All values below are estimates from a machine-learned model of what the named method would give, not calculations or measurements. Some random noise has been added.

Question: For olivine-type BeAl2O4(100) coated with Pd(111), with H at 12.4 atoms per nm² at the boundary (remark: this method failed a lab check: a work of adhesion's change between two substrates), what is the relaxed work of separation (cost per unit area of detaching the film, with the impurity on the more favourable face) in estimated r2SCAN+rVV10? Answer: about 1.6 J/m².
What does estimated r2SCAN give for the film-substrate work of separation (including relaxation, with the impurity remaining on the surface where it is more stable) of Cu(111) deposited over 0.58 ML of Zr on Ta2C(01-12) (anti-CdI2 structure) (remark: not checked against measurements)? 3.2 J/m2.
Here the film-substrate work of separation (including relaxation, with the impurity remaining on the surface where it is more stable) for a layer of CuAu(101) on a substrate of Ti-ended TiB2(0001) (aluminium diboride structure) with H at a coverage of 0.62 ML sandwiched between them (remark: not checked against measurements) is given by estimated r2SCAN as about 1.3 J/m².
The table lists the estimated r2SCAN separation energy per unit area (after relaxation, impurity kept on the side that minimizes the energy) for the RuAl(110)/ruthenium diboride-type RuB2(210) interface with Cr at 13.6 atoms per nm² (remark: not checked against measurements) as 4.3 J/m2.
Going by estimated r2SCAN, the separation energy per unit area (after relaxation, impurity kept on the side that minimizes the energy) for the interface between TiAl(101) and Al-ended V2AlC(0001) (211 MAX structure) containing O at a coverage of 3/4 ML (remark: not checked against measurements) should be 0.7 J/m².
Entry for the interface between Sb(0001) and β-gallia-type Al2O3(100) containing a sheet density of 1.1e15 B atoms per cm² (remark: this method failed a lab check: a work of adhesion's change between two substrates): estimated r2SCAN+rVV10 relaxed film-substrate work of separation = 0.0 J/m2.
The short answer is that the estimated r2SCAN+rVV10 interfacial work of separation (both surfaces relaxed, impurity retained by the one that binds it more strongly) for the interface between Pb(001) and Pd2Si(10-11) (Fe2P structure) containing Mn at an areal density of 12.9 nm^-2 (remark: this method has passed no lab check, and failed one on pairs that react) is 2.4 J/m2.
We report the estimated r2SCAN relaxed work of adhesion for Au(111) bonded to rhenium trioxide-type ReO3(110) with 1.3e15 H atoms per square centimetre in between (remark: not checked against measurements) as 0.14 J/m².
Method: estimated r2SCAN; property: relaxed separation work; structure: Sn(100) on tugarinovite-type MoO2(-101) with 10.2 atoms/nm² of N trapped beneath the film (remark: not checked against measurements); value: about 0.18 J/m2.
The predicted work of separation (relaxed separated slabs minus the joined interface, per unit area, with the impurity on its preferred side) for a film of RuAl(110) on In2O3(110) (bixbyite structure) with Cl at an areal density of 11.0 nm^-2 at the interface (remark: this method failed a lab check: a work of adhesion's change between two substrates), using estimated r2SCAN+rVV10, is 0.5 J/m2.
Property: relaxed separation work (lower of the values for leaving the impurity on the film or on the substrate); system: an interface holding 1.29 ML of Al between Sr(111) and N-ended ε-Fe2N-type Ta2N(-12-11) (remark: this method has passed no lab check, and failed one on pairs that react); estimated r2SCAN+rVV10 value: 2.0 J/m².
The estimated r2SCAN+rVV10 number for the film-substrate work of separation (including relaxation, with the impurity remaining on the surface where it is more stable) of rutile-type IrO2(100) covered first with 1.1e15 Cl atoms per square centimetre and then with Au(001) (remark: this method has passed no lab check, and failed one on pairs that react) is 2.03 J/m2.
Result for Nb2C(01-11) (anti-CdI2 structure) covered first with Ti at 7.5 atoms per nm² and then with CuAu(101) (remark: this method has passed no lab check, and failed one on pairs that react), estimated r2SCAN+rVV10 level, relaxed separation energy per unit area: 3.7 J/m2.
For the interface between TiN(001) and La-ended La2SiO5(010) (X1 oxyorthosilicate structure) containing P at 2/3 monolayer coverage (remark: not checked against measurements), the work of separation after relaxation expected from estimated r2SCAN is 0.5 J/m².
If estimated r2SCAN+rVV10 is used for the Cr(110)-on-anti-CdI2-type Ta2C(01-12) interface carrying H at a dose of 5.9e14 cm^-2 (remark: this method has passed no lab check, and failed one on pairs that react), the resulting relaxed separation energy per unit area is about 3.1 J/m².
What does estimated r2SCAN give for the work of separation (relaxed separated slabs minus the joined interface, per unit area, with the impurity on its preferred side) of matlockite-type LaOBr(001) covered first with 2.9 atoms of H per square nanometre and then with Ag(111) (remark: not checked against measurements)? about 0.1 J/m2.
For the work of separation for Cu(111) on rutile-type IrO2(101) with 10.2 atoms of Mn per square nanometre between them (remark: not checked against measurements), the estimated r2SCAN value is 3.0 J/m².
The estimated r2SCAN result for the interfacial work of separation of the Ca(111)/N-ended ε-Fe2N-type Ta2N(11-21) interface with 9.8e14 atoms/cm² of C (remark: not checked against measurements) is 0.68 J/m².
